Crystal, Space group, Method, r2SCAN band gap without spin-orbit coupling [eV]
Cs5Al(AsO4)2F2, "P-3, No. 147", ML-r2SCAN, 4.85
C31H16PbF13Sc2, P1, ML-r2SCAN, 1.73